compound & symmetry & system & method & remark & result \\
\hline
germanium-silicon-tellurium glass (19 at.% Ge, 15 at.% Si and 66 at.% Te) & - & - & an ML model of a learned potential & - & density (d) 4.81 g/cm³ \\
CaAuPd & No. 62 & neutral Va_Pd defect, under palladium-rich conditions & ML-r2SCAN & - & defect formation energy 1.02 eV \\
Cu(001) on a Li2O(111) substrate & - & - & ML-r²SCAN+rVV10 with HSE06 band edges & - & electron Schottky barrier 4.61 eV \\
Zr3Al6Zn6IrPt6 & No. 12 & - & ML-r2SCAN & - & ΔE_f -0.84 eV per atom \\
SrLaAgFeO6 & No. 1 & - & ML-r²SCAN+U & - & effective mass of holes 1.62 m0 \\
Sr4GdEr2V7O26 & P2/m & - & ML-r²SCAN+U & - & bulk modulus K 88 GPa \\
InPO4 & No. 60 & - & ML-r²SCAN+rVV10 & - & electron effective mass 0.40 m0 \\
monolayer PbI2 on In(001) & - & - & ML-r²SCAN+rVV10 with HSE06 band edges & this method failed a lab check & electron Schottky barrier -0.20 eV \\
(01-11)-oriented AlSc2 surface & No. 164 & - & ML-r2SCAN & - & WF 3.66 eV \\
C10H12AgN7O3 & No. 2 & C and O on each other's sites, charge: 0 & ML-r²SCAN+rVV10 & - & swap energy ΔE_swap for two nearby atoms 2.59 eV \\
HfPd6Au2 & No. 12 & - & ML-HSE06 & - & predicted bandgap 0.00 eV \\
(021)-oriented VCo surface & No. 65 & - & ML-r2SCAN & - & WF 4.25 eV \\